Pd(111)/CoO-terminated delafossite-type PtCoO2(01−11) interface | ML-r²SCAN+rVV10 (remark: this method failed a lab check) | work of adhesion W_ad (at most 2γ_metal) 2.5 J/m²
Lu2MgSnO6 (P-1) | ML-r²SCAN and HSE06 | C44 76 GPa